# Surrogate-model predictions (not first-principles results)

With ML-r²SCAN+rVV10 shifted to the HSE06 gap, we obtain for Rb2TlRuBr6 in P-3m1 an onset of direct absorption at 1 per μm of 1.86 eV.
With ML-r²SCAN+rVV10 shifted to the HSE06 gap, we obtain for C4H8FN in P21/c an onset of direct absorption at 1 per μm of 7.49 eV.
With ML-r²SCAN shifted to the HSE06 gap, we obtain for KLa(NH2)4 in C2/c an onset of direct absorption at 1 per μm of 4.28 eV.
With ML-r²SCAN shifted to the HSE06 gap + spin-orbit coupling, we obtain for KTlUO4 in I4mm an onset of direct absorption at 1 per μm of 3.75 eV.